Estimates, from a fitted model

compound | ML-estimated energy of formation [eV/atom]
Ga2BiOF7: -2.62
DyO₈Rb₃V₂: -2.73
EuOF: -3.81
KNiN5: 0.20
Sm₀.₉₇Tm₀.₀₃CoO₂.₉₈₂: -2.62
GdIr₃: -0.56
AsAu₂: 0.06
Cl15Er3K3La: -2.54
PLa₃O₆: -3.52
CdIn₂: -0.04
Sr₂ZrBr₈: -2.09
Ag₀.₉₃Sb₀.₀₇: 0.01
trigonal Sn₀.₂₀₆Zr₀.₈₂₄Se₂ (P3̄m1): -1.30
Na2Sn3O7: -1.97
CuSn₄: -0.04
ZnI₂O₈: -0.44
Sn₃S₄: -0.51
ClCoSe: -0.63
LiRb₃WO₅: -2.20
CaTi3O7: -3.34
S₂O₅: -1.18
LuRu3 (P63/mmc): -0.18
In3Co2: -0.03
DyCoF6: -3.21